Estimates, from a fitted model

ML-estimated fundamental band gap [electronvolts]:
CdNa2Si2Se6 is 2.69
K0.03Na0.97F (Fm-3m, cubic) is 10.88
GaNaS2 is 3.55
ScIn2AgTe3O12 is 3.65
In0.95Al0.05As is 0.52
CsSi3As3 is 1.61
In1.7Cu0.22S2.78 is 1.60
Al2HgTe4 is 1.79
Na0.97Cs0.03AuCl4 is 2.32
SnNa2Se3 (Cmc21, orthorhombic) is 2.24
V6BNF5 is 1.06
O0.2S0.8 is 2.68
CeH3Cl6 is 4.27
LuLiCs2Br6 is 6.15
NdTlO2 is 2.63
K2Ba0.15Pb2.85C3O9F2 is 4.36
Ba3GeBi2Se8 is 0.95
Bi1.16Sb0.84Te2S (R-3m) is 0.29
LaOTbS2 is 2.50
ZnSe0.95Te0.05 is 2.54
Al2Yb4O9 is 4.78
CuCsPS3 is 2.67
AgRb2As is 1.30
Te6WICl6 is 1.25